Estimated by a model fitted to DFT

Within ML-estimated r2SCAN, Lu(i) carrying total charge +3 in diamond is found to have a migration energy of 2.72 eV.